# Neural-network predictions for materials that may not exist

AgZn2GaTe4 (I-42m, No. 121) / ML-r2SCAN+rVV10 / shear modulus μ: 21.2 GPa
Na5Ni5As8W5S12 (I222, No. 23) / ML-r2SCAN meta-GGA / shear modulus μ: 18.2 GPa
Zn5Te4S (Imm2, No. 44) / ML-r2SCAN meta-GGA / shear modulus μ: 26.7 GPa
BiGeTaO6 (P-1, No. 2) / ML-r2SCAN meta-GGA / shear modulus μ: 69 GPa
Cs4Al2InBiF16 (Pbcn, No. 60) / ML-r2SCAN meta-GGA / shear modulus μ: 16.0 GPa
RuPd3Si6 (R-3m, No. 166) / ML-r2SCAN meta-GGA / shear modulus μ: 45.9 GPa
InTi3Ag6 (P-31m) / ML-r2SCAN meta-GGA / shear modulus μ: 34.5 GPa
LaAl2Ge4Pt (P-3m1, No. 164) / ML-r2SCAN meta-GGA / shear modulus μ: 39.5 GPa
BaYW12 (P4/mmm) / ML-r2SCAN meta-GGA / shear modulus μ: 74 GPa
VCrMnAg (I-4m2, No. 119) / ML-r2SCAN meta-GGA / shear modulus μ: 51 GPa
LaPaO4 (P4/mmm) / ML-r2SCAN meta-GGA / shear modulus μ: 82 GPa
BaPd2Zn (R-3m, No. 166) / ML-r2SCAN meta-GGA / shear modulus μ: 24.4 GPa
In2Al3Cu (R-3m, No. 166) / ML-r2SCAN meta-GGA / shear modulus μ: 21.3 GPa
TaCoB (Pnma, No. 62) / ML-GGA-PBEsol / shear modulus μ: 178 GPa
TlGa3S5 (Immm) / ML-r2SCAN meta-GGA / shear modulus μ: 15.5 GPa
Ca6Mg2Sc12Al3Zn4 (P4mm) / ML-r2SCAN+rVV10 / shear modulus μ: 30.2 GPa
Sr2Cu4SnSi3 (P6_3mc, No. 186) / ML-r2SCAN meta-GGA / shear modulus μ: 43.7 GPa
AgNbO2 (R-3m, No. 166) / ML-r2SCAN meta-GGA / shear modulus μ: 45.9 GPa
ScTl2AgTe3 (R3m, No. 160) / ML-r2SCAN meta-GGA / shear modulus μ: 13.7 GPa
TiTeSeS (P21/m) / ML-r2SCAN+rVV10 / shear modulus μ: 19.9 GPa
Be3SnTa2O9 (P4/m, No. 83) / ML-r2SCAN meta-GGA / shear modulus μ: 81 GPa
ThCoSnN (P4/nmm, No. 129) / ML-r2SCAN meta-GGA / shear modulus μ: 44.1 GPa
TiNiZn5 (P4/mmm, No. 123) / ML-r2SCAN meta-GGA / shear modulus μ: 53 GPa
LaTe2Pd3 (Pm-3m, No. 221) / ML-r2SCAN+rVV10 / shear modulus μ: 20.5 GPa